Hf3Si2(100) (P4/mbm)/W(110) (Im-3m) interface by ML-r2SCAN+rVV10 (remark: this method failed a lab check) → work of separation 4.41 J/m²
K3Sb(0001) (P6_3/mmc)/BiVO4(11-1) (C2/c) interface by ML-r2SCAN+rVV10 (remark: this method failed a lab check) → work of separation 1.02 J/m²
AlInP2(100) (P-4m2) [zincblende (110)]/CdZnTe2(100) (P-4m2) [zincblende (110)] interface, coincidence cell 3 by ML-r2SCAN+rVV10 (remark: this method failed a lab check) → work of separation 0.73 J/m²
Ru(0001) (P6_3/mmc)/CsCl(110) (Pm-3m) interface by ML-r2SCAN+rVV10 (remark: this method failed a lab check) → work of separation 0.56 J/m²
P-4m2 AlGaAs2(100) [zincblende (110)] on Pnma GeSe(100) by ML-r2SCAN+rVV10 (remark: this method failed a lab check) → work of separation 0.46 J/m²
TaN(11-20) (P-6m2)/CdSnAs2(110) (I-42d) interface by ML-r2SCAN+rVV10 (remark: this method failed a lab check) → work of separation 2.24 J/m²
SiC(110) (F-43m)/Zr2Si(101) (I4/mcm) interface by ML-r2SCAN+rVV10 (remark: this method failed a lab check) → work of separation 3.39 J/m²
Al(111) (Fm-3m)/CaSO4(001) (Cmcm) interface by ML-r2SCAN+rVV10 (remark: this method failed a lab check) → work of separation 0.26 J/m²
BaO(100) (Fm-3m)/BaHCl(001) (P4/nmm) interface by ML-r2SCAN+rVV10 (remark: this method failed a lab check) → work of separation 0.28 J/m²
ZrAl3(001) (I4/mmm)/Ta(100) (Im-3m) interface, coincidence cell 3 by ML-r2SCAN+rVV10 (remark: this method failed a lab check) → work of separation 3.87 J/m²
CdS(10-10) (P6_3mc)/CuAl2(211) (I4/mcm) interface by ML-r2SCAN+rVV10 (remark: this method failed a lab check) → work of separation 1.10 J/m²
Pt2Si(101) (I4/mmm)/SrMoO4(001) (I4_1/a) interface by ML-r2SCAN+rVV10 (remark: this method failed a lab check) → work of separation 0.62 J/m²
Pd(111) (Fm-3m)/Ba3As2O8(01-12) (R-3m) interface by ML-r2SCAN+rVV10 (remark: this method failed a lab check) → work of separation 0.82 J/m²
BeS(111)B (F-43m)/BeS(111)B (F-43m) interface, coincidence cell 2 by ML-r2SCAN+rVV10 (remark: this method failed a lab check) → work of separation 2.10 J/m²
Pd(111) (Fm-3m)/LaMg3(111) (Fm-3m) interface by ML-r2SCAN+rVV10 (remark: this method failed a lab check) → work of separation 3.90 J/m²
I41/a SrWO4(001) on C2/m In2Ge2O7(110) by ML-r2SCAN+rVV10 (remark: this method failed a lab check) → work of separation 1.15 J/m²